Rough figures, taken from calculations and perturbed at random

monoclinic HfO₂ in P2₁/c, oxygen monovacancy paired with a substitutional tungsten impurity at the hafnium site by approximate HSE06 => acceptor level (0/1−) above E_v 4.48 eV